Approximate values from a learned model for known or invented materials

At the ML-DFT-HSE06 level, monoclinic Na₂HgSiSe₃S [Pc] shows an estimated band gap of 2.62 eV. According to ML-r2SCAN+rVV10, the (100) surface of NiInBi [F-43m] has a surface energy of 0.91 J/m2. At the ML-r2SCAN+rVV10 with HSE06 band edges level, F4̄3m ZnTe (110) on an Immm CsS (011) substrate shows a valence offset (film less substrate) of -0.69 eV. At the ML-r2SCAN with HSE06 band edges level, BAs (110) with a MoNi₃ overlayer (remark: this method failed a lab check) shows an electron barrier of 1.45 eV. According to ML-r2SCAN on a learned potential's paths, Al migration by the vacancy mechanism in Sr2GaAl2 [C2/m] (path: the easiest) has a migration barrier of 1.15 eV. At the ML-DFT-HSE06 level, AgScPbS3 [Cmcm] shows an electronic permittivity of 8.5. According to ML-DFT-r2SCAN, the hexagonal Ti₃InC₂(0001) surface [P6₃/mmc] has an adsorption energy of CO by r2SCAN of -3.28 eV. According to ML-r2SCAN+rVV10 with HSE06 band edges, the P4/mmm TiAlN₂ (001) [rock salt (100)]/F4̄3m BAs (100) interface, fit 2 (remark: this method failed a lab check) has an electron barrier of 1.52 eV. According to ML-DFT-r2SCAN, tungsten-zirconium-titanium amorphous alloy (71 at.% W, 19 at.% Zr and 10 at.% Ti) (remark: a learned potential made the glass) has a density of 14.47 g/cm³. At the ML-DFT-r2SCAN level, amorphous P68Hf32 oxide (remark: a learned potential made the glass) shows a static dielectric constant of 6.85. At the ML-DFT-HSE06 level, YHO [Pnma] shows an estimated band gap of 4.15 eV. At the ML-r2SCAN+rVV10 level, a neutral vacancy on the As sublattice in monoclinic Sr₈BaCd₃As₄Te₆ [Pm] (in the arsenic-rich limit) shows a formation energy of 2.79 eV. According to ML-HSE06+SOC, InP/In₀.₈₁₂₅Ga₀.₁₈₇₅As₀.₆₈₇₅P₀.₃₁₂₅, coherently strained to (001)-oriented Zn₀.₁₂₅Cd₀.₈₇₅Se (remark: this method failed a lab check) has an electron barrier from the first layer into the second of -0.30 eV. At the ML-DFT-r2SCAN level, rhombohedral Li₂SrZn [R3m] shows a plasma frequency of 4.61 eV. At the ML-DFT-r2SCAN level, orthorhombic CaFeC₂ [Amm2] shows a bulk modulus of 110 GPa. According to ML-RPBE, the (11-20) surface of Ge8Ca7 [P-3m1] has an adsorption energy of H by RPBE of -0.31 eV. At the ML-DFT-HSE06 level, monoclinic Gd₂NbCu₃O₈ [P2₁/m] shows an electronic permittivity of 5.24. According to ML-r2SCAN+rVV10, the orthorhombic GaRe₂SiC(100) surface [Cmcm] has a work function of 4.77 eV. According to ML-r2SCAN+rVV10, BaLaBiSb [P4/mmm] has a shear modulus of 16.6 GPa. According to ML-DFT-r2SCAN, monoclinic Ba₄SrMgIn₄As₈ [Cc] has a bulk modulus of 40.7 GPa. According to ML-r2SCAN with HSE06's shift, amorphous Te-doped Ta₂O₅ (13 cation % Te) (remark: a learned potential made the glass; this method failed a lab check) has an estimated Tauc gap of 4.44 eV. At the ML-r2SCAN+rVV10 level, the orthorhombic Zn₃Cd₃Ga₄O₁₂(111) surface [Fmm2] shows an ionization potential of 6.05 eV. At the ML-r2SCAN+rVV10 with HSE06 band edges level, monolayer PdSe2 on In(001) (remark: this method failed a lab check) shows an electron barrier of 0.65 eV. According to ML-DFT-r2SCAN, hexagonal CaMgSe₄ [P6/mmm] has an estimated band gap of 0.60 eV. At the ML-r2SCAN+rVV10 level, Na (110) deposited on HfC (001) (remark: this method failed a lab check) shows a work of separation of 0.93 J/m². According to ML-r2SCAN+rVV10, a neutral vacancy on the Zr sublattice in monoclinic Cu₂ZrTe₃ [C2/m] (in the zirconium-rich limit) has a formation energy of 4.21 eV. At the ML-DFT-r2SCAN level, Ni and Ga on each other's sites in Ce3ZrGaNi8Sb6 [P63/mmc] (charge: 0) shows an energy to exchange two nearby atoms of 1.80 eV. According to ML-r2SCAN+rVV10, the (01-12) surface of Ta3ZnInSi [P-3m1] has a work function of 4.41 eV. According to ML-DFT-r2SCAN, tetragonal InGa₅N₄ [P4̄m2] has a shear modulus of 65 GPa. At the ML-r2SCAN+rVV10 with HSE06 band edges level, the Fm3̄m NbC (100)/P2₁2₁2₁ Ag₂GeO₃ (001) interface (remark: this method failed a lab check) shows an electron barrier of 0.03 eV. According to ML-r2SCAN with HSE06 band edges, a Cs-on-Lu antisite defect in monoclinic CsLuP₂O₇ [P2₁/c] (remark: further charges may be stable) has a transition level above valence band (0/-1) of 1.91 eV. At the ML-DFT-r2SCAN level, tetragonal Ti₄AlCu₅ [P4/mmm] shows a bulk modulus of 139 GPa.